Task: estimate the ML-r²SCAN result for PdGa5 on c-BN(001).
Answer: interface energy E_int 4.17 J/m^2

Q: What does ML-RPBE give for the (10-14) surface of YTaC2 (R-3m)?
A: The DFT-RPBE adsorption energy E_ads of N is -0.39 eV.

Q: What does ML-r2SCAN+U+rVV10 give for TlAlF4 (C2/c)?
A: The G is 30.6 GPa.

Task: estimate the ML-r2SCAN+rVV10 result for two-layer BiSe2O5(OH) (remark: this method failed a lab check).
Answer: work of adhesion 0.300 J/m^2